# Neural-network predictions for real and hypothetical materials (not calculations)

ordered SrGe0.5Si0.5As2 (C2/c, no. 15), point defect Ge_i by an ML model of the study of a defect (r²SCAN, against HSE06's band edges) (remark: further charges may be stable) => defect's formation energy in mid-gap, under the growth that favours it 2.00 eV